Surrogate-model predictions

Compound & Space group & Case & Theory & Remark & Result \\
\hline
monoclinic HfO2 & P21/c & Ti on Hf's site next to interstitial vanadium (V, which isn't a vacancy) & surrogate hybrid DFT (HSE06) & - & binding energy E$_{b}$ for Ti$_{\mathrm{Hf}}^{0}$ + vanadium$_{\mathrm{i}}^{+3}$ -> (Ti$_{\mathrm{Hf}}$–vanadium$_{\mathrm{i}}$)$^{+3}$ (energy cost of separating the pair) 0.49 eV \\
m-zirconia & - & F$_{\mathrm{i}}$–K$_{\mathrm{i}}$ pair & ML-estimated hybrid DFT (HSE06) & - & binding energy E$_{b}$ for Fermi level at the host's own trapped hole's level (energy cost of separating the pair) 0.08 eV \\
4H-silicon carbide & - & Mg$_{\mathrm{Si}}$–S$_{\mathrm{C}}$ pair & surrogate hybrid DFT (HSE06) & shallow levels aren't counted & ε(+1/0) − E$_{v}$ 0.34 eV \\
sapphire (alumina) & - & C$_{\mathrm{O}}$–Fe$_{\mathrm{Al}}$ pair & ML-predicted hybrid DFT (HSE06) & - & binding energy E$_{b}$ for neutral pair from neutral constituents (energy cost of separating the pair) 1.19 eV \\
c-silicon & - & complex formed by a substitutional gallium dopant and an interstitial vanadium atom & surrogate hybrid DFT (HSE06) & - & binding energy E$_{b}$ for Ga$_{\mathrm{Si}}^{-1}$ + vanadium$_{\mathrm{i}}^{+1}$ -> (Ga$_{\mathrm{Si}}$–vanadium$_{\mathrm{i}}$)$^{0}$ (energy cost of separating the pair) 0.66 eV \\